Estimates, from a fitted model

# ML-estimated band gap [electron-volts]; ML-estimated Debye temperature θ_D [K]; ML-estimated fusion temperature [K]; ML-estimated Young's modulus [GPa]
MgSnAs₂ (No. 122) is 1.12 265 1000 60
CsGaSn is 0.76 179 840 39.8
Kr₀.₉₇Cs₀.₀₃ is 11.01 71.0 130 3.93
LaH₆C₃O₉ is 4.70 333 650 36.3
Ba1.21Mg0.79Sb2S3O2 is 2.45 232 1100 50
MnH₂NI₂ is 2.60 161 690 22.0
Cs₂Cd₇Sn₃Se₁₁S₃ is 1.92 163 1100 33.1
CsYRu2O6 (Pnma) is 0.35 380 1600 146